A machine-learned model estimated all of the following values to approximate the stated functional; they are not calculations or measurements. Some random noise has been added.

ML-r²SCAN+rVV10 puts the work of separation (relaxed, with the impurity staying on whichever surface gives the lower energy) for an overlayer of Pd(111) on RuO₂(110) with an amount of H equivalent to 0.50 ML at the buried interface (remark: this method has passed no lab check, and failed one on pairs that react) at 1.2 J/m^2.
Question: For the Sn(100)/tetragonal zirconia-type ZrO₂(001) interface after the addition of 1.1e15 Ti atoms per square centimetre (remark: not checked against measurements), what is the relaxed adhesion energy (work per area to split the interface, minimized over which surface keeps the impurity) in ML-r²SCAN? Answer: 2.3 J/m^2.
ML-r²SCAN puts the relaxed work of separation for Mg(0001) on Sc₂O₃(110) with F at an areal density of 11.7 nm^-2 trapped beneath the film (remark: not checked against measurements) at about 1.2 J/m^2.
The ML-r²SCAN+rVV10 number for the separation energy per unit area (after relaxation, impurity kept on the side that minimizes the energy) of Ir(111)/Nb₂O₅(110) with 1.4e15 F atoms per square centimetre between film and substrate (remark: this method failed a lab check: a work of adhesion's change between two substrates) is 0.9 J/m^2.
Within the ML-r²SCAN approximation, the work of separation (relaxed, with the impurity staying on whichever surface gives the lower energy) for Pd-ended PdCoO₂(0001) coated with Ru(0001), with 1.3e15 atoms/cm² of H at the boundary (remark: not checked against measurements) takes the value about 3.1 J/m^2.
For an interface holding Al at a dose of 1.0e15 cm^-2 between Cd(0001) and zinc blende-type SiC(110) (remark: this method failed its lab check), ML-r²SCAN+rVV10 gives the relaxed separation work as 1.3 J/m^2.
We consider the Sn(100)/Nb-ended Nb₂AlC(0001) interface after the addition of 12.0 atoms of Cl per square nanometre (remark: not checked against measurements), for which the ML-r²SCAN relaxed work of separation is 0.38 J/m^2.
For the relaxed separation work for the Ca(001)/B-ended ZrB₂(0001) boundary decorated with Cl at 11.5 atoms per nm² (remark: this method has passed no lab check, and failed one on pairs that react), the ML-r²SCAN+rVV10 value is 2.6 J/m^2.
Checked the ML-r²SCAN+rVV10 relaxed separation work (lower of the values for leaving the impurity on the film or on the substrate) for an interface holding Cl at a coverage of 1/2 ML between Al₃Sc(111) and VSi-ended V₃Si(001) (remark: this method has passed no lab check, and failed one on pairs that react) and got 0.82 J/m^2.
Using ML-r²SCAN, we find that the interfacial work of separation for Sn(100)/rock salt-type TaN(110) with 6.1e14 atoms/cm² of B between film and substrate (remark: not checked against measurements) is about 1.0 J/m^2.
In the ML-r²SCAN+rVV10 description of the Cd(0001)/HfC(001) boundary decorated with C at a coverage of 0.47 ML (remark: this method has passed no lab check, and failed one on pairs that react), the work of separation (relaxed, with the impurity staying on whichever surface gives the lower energy) is 1.5 J/m^2.
ML-r²SCAN puts the work of adhesion (energy per area to part the interface into relaxed surfaces, leaving the impurity where the energy is lower) for Cu(001) on C-ended WC(0001) with S at 0.12 monolayer coverage between them (remark: not checked against measurements) at 3.3 J/m^2.
Using ML-r²SCAN+rVV10, we find that the relaxed adhesion energy (work per area to split the interface, minimized over which surface keeps the impurity) for an overlayer of In(101) on TaN-ended Ta₂N(1̄21̄1) with 0.73 ML of B at the buried interface (remark: this method has passed no lab check, and failed one on pairs that react) is about 1.79 J/m^2.
The ML-r²SCAN result for the work of separation after relaxation of Ni(111) bonded to Pt-ended PtCoO₂(0001) with 2.1 N atoms per square nanometre in between (remark: not checked against measurements) is 4.39 J/m^2.
We report the ML-r²SCAN+rVV10 relaxed film-substrate work of separation for Nb(110)/Ti-ended Ti₂AlN(0001) with 3.9 atoms/nm² of Cl between film and substrate (remark: this method has passed no lab check, and failed one on pairs that react) as about 2.1 J/m^2.
